Surrogate-model predictions

{"compound": "cubic Y2O3", "space_group": "Ia-3, #206", "system": "carbon–zirconium defect pair (C_O–Zr_Y)", "method": "ML-hybrid DFT (HSE06)", "complex binding energy for C_O•••• + Zr_Y• ⇌ (C_O–Zr_Y)••••• (> 0 is attractive) [eV]": -0.57}
{"compound": "GaN", "system": "hafnium–hydrogen defect pair (Hf_Ga–H_i)", "method": "ML-predicted hybrid DFT (HSE06)", "complex binding energy for Hf_Ga• + H_i• ⇌ (Hf_Ga–H_i)•• (> 0 is attractive) [eV]": -0.27}
{"compound": "4H-SiC", "space_group": "P6_3mc, #186", "system": "fluorine–magnesium defect pair (F_C–Mg_Si)", "method": "estimated hybrid DFT (HSE06)", "complex binding energy for F_C• + Mg_Si′′ ⇌ (F_C–Mg_Si)′ (> 0 is attractive) [eV]": 2.83}
{"compound": "alpha-Al2O3", "space_group": "R-3c, #167", "system": "copper–hydrogen defect pair (Cu_i–H_i)", "method": "estimated hybrid DFT (HSE06)", "complex binding energy for Cu_i′ + H_i′ ⇌ (Cu_i–H_i)′′ (> 0 is attractive) [eV]": 0.32}
{"compound": "monoclinic HfO2", "system": "tungsten–sodium defect pair (W_Hf–Na_i)", "method": "ML-predicted hybrid DFT (HSE06)", "complex binding energy for neutral defects (> 0 is attractive) [eV]": 1.14}
{"compound": "α-SnO", "space_group": "P4/nmm, #129", "system": "molybdenum–tin defect pair (Mo_Sn–Sn_O)", "method": "estimated hybrid DFT (HSE06)", "complex binding energy for Mo_Sn• + Sn_O× ⇌ (Mo_Sn–Sn_O)• (> 0 is attractive) [eV]": 0.84}
{"compound": "diamond cubic Si", "space_group": "Fd-3m", "system": "Ag on Si's site next to interstitial N", "method": "ML-hybrid DFT (HSE06)", "complex binding energy for neutral defects (> 0 is attractive) [eV]": 1.45}
{"compound": "Ge", "system": "manganese–manganese defect pair (Mn_i–Mn_i)", "method": "ML-estimated hybrid DFT (HSE06)", "complex binding energy for n-type limit, E_F = E_c (> 0 is attractive) [eV]": 0.99}
{"compound": "hexagonal BN", "system": "beryllium–lithium defect pair (Be_i–Li_i)", "method": "estimated hybrid DFT (HSE06)", "complex binding energy for neutral defects (> 0 is attractive) [eV]": 0.98}
{"compound": "β-Ga2O3", "space_group": "C2/m, #12", "system": "cadmium–lutetium defect pair (Cd_Ga–Lu_Ga)", "method": "estimated hybrid DFT (HSE06)", "complex binding energy for Cd_Ga× + Lu_Ga× ⇌ (Cd_Ga–Lu_Ga)× (> 0 is attractive) [eV]": 0.07}
{"compound": "c-In2O3", "system": "nitrogen–sulfur defect pair (N_O–S_O)", "method": "surrogate hybrid DFT (HSE06)", "complex binding energy for N_O• + S_O•• ⇌ (N_O–S_O)••• (> 0 is attractive) [eV]": 1.53}
{"compound": "AlN", "system": "hafnium–potassium defect pair (Hf_Al–K_Al)", "method": "surrogate hybrid DFT (HSE06)", "complex binding energy for Hf_Al• + K_Al′ ⇌ (Hf_Al–K_Al)× (> 0 is attractive) [eV]": 0.82}
{"compound": "rutile SnO2", "space_group": "P42/mnm", "system": "Zr on Sn's site next to interstitial Ni", "method": "ML-predicted hybrid DFT (HSE06)", "complex binding energy for p-type limit, E_F = E_v (> 0 is attractive) [eV]": -0.01}
{"compound": "2H-MoS2", "space_group": "P6_3/mmc, #194", "system": "titanium–iron defect pair (Ti_Mo–Fe_i)", "method": "estimated hybrid DFT (HSE06)", "complex binding energy for Ti_Mo′ + Fe_i• ⇌ (Ti_Mo–Fe_i)× (> 0 is attractive) [eV]": 1.66}
{"compound": "zinc-blende CdTe", "space_group": "F-43m", "system": "O on Te's site next to a vacancy of Cd", "method": "ML-estimated hybrid DFT (HSE06)", "complex binding energy for O_Te× + V_Cd× ⇌ (O_Te–V_Cd)× (> 0 is attractive) [eV]": 0.43}
{"compound": "alpha-quartz SiO2", "space_group": "P3221", "system": "Mg on Si's site next to Sb on Si's site", "method": "surrogate hybrid DFT (HSE06)", "complex binding energy for Mg_Si′ + Sb_Si• ⇌ (Mg_Si–Sb_Si)× (> 0 is attractive) [eV]": 1.6}
{"compound": "2H-WS2", "system": "magnesium–oxygen defect pair (Mg_W–O_S)", "method": "estimated hybrid DFT (HSE06)", "complex binding energy for Mg_W′′′ + O_S× ⇌ (Mg_W–O_S)′′′ (> 0 is attractive) [eV]": 0.53}
{"compound": "monoclinic ZnGaInO4", "space_group": "P2/m, #10", "system": "lanthanum–tungsten defect pair (La_In–W_Ga), an ordered alloy", "method": "surrogate hybrid DFT (HSE06)", "complex binding energy for La_In× + W_Ga•• ⇌ (La_In–W_Ga)•• (> 0 is attractive) [eV]": 0.1}
{"compound": "cubic CeO2", "system": "vacancy–fluorine defect pair (V_Ce–F_i)", "method": "ML-predicted hybrid DFT (HSE06)", "complex binding energy for neutral defects (> 0 is attractive) [eV]": 0.7}
{"compound": "hexagonal La2O3", "space_group": "P-3m1", "system": "Nb on La's site next to Ta on La's site", "method": "surrogate hybrid DFT (HSE06)", "complex binding energy for Nb_La′ + Ta_La× ⇌ (Nb_La–Ta_La)′ (> 0 is attractive) [eV]": 0.61}
{"compound": "monoclinic ordered Hf0.5Zr0.5O2", "space_group": "Pc, #7", "system": "hydrogen–manganese defect pair (H_i–Mn_i), an ordered alloy", "method": "surrogate hybrid DFT (HSE06)", "complex binding energy for neutral defects (> 0 is attractive) [eV]": 1.7}
{"compound": "monoclinic ZrO2", "system": "boron–carbon defect pair (B_Zr–C_Zr)", "method": "ML-hybrid DFT (HSE06)", "complex binding energy for B_Zr′ + C_Zr′′ ⇌ (B_Zr–C_Zr)′′′ (> 0 is attractive) [eV]": 0.75}
{"compound": "ZrSiO4", "space_group": "I41/amd", "system": "Ca on Zr's site next to F on O's site", "method": "ML-estimated hybrid DFT (HSE06)", "complex binding energy for Ca_Zr′′ + F_O′ ⇌ (Ca_Zr–F_O)′′′ (> 0 is attractive) [eV]": -0.37}
{"compound": "sinoite (Si2N2O)", "system": "scandium–strontium defect pair (Sc_Si–Sr_Si)", "method": "ML-predicted hybrid DFT (HSE06)", "complex binding energy for Sc_Si′ + Sr_Si× ⇌ (Sc_Si–Sr_Si)′ (> 0 is attractive) [eV]": 0.78}
{"compound": "ZnSe", "system": "bromine–lithium defect pair (Br_Se–Li_Zn)", "method": "estimated hybrid DFT (HSE06)", "complex binding energy for neutral defects (> 0 is attractive) [eV]": 3.14}
{"compound": "GaAs", "system": "potassium–niobium defect pair (K_Ga–Nb_Ga)", "method": "ML-estimated hybrid DFT (HSE06)", "complex binding energy for n-type limit, E_F = E_c (> 0 is attractive) [eV]": 0.13}
{"compound": "rutile TiO2", "system": "vacancy–beryllium defect pair (V_Ti–Be_i)", "method": "surrogate hybrid DFT (HSE06)", "complex binding energy for V_Ti′′′′ + Be_i•• ⇌ (V_Ti–Be_i)′′ (> 0 is attractive) [eV]": 1.37}
{"compound": "cubic Sc2O3", "space_group": "Ia-3, #206", "system": "carbon–potassium defect pair (C_Sc–K_i)", "method": "ML-hybrid DFT (HSE06)", "complex binding energy for C_Sc′ + K_i• ⇌ (C_Sc–K_i)× (> 0 is attractive) [eV]": 1.29}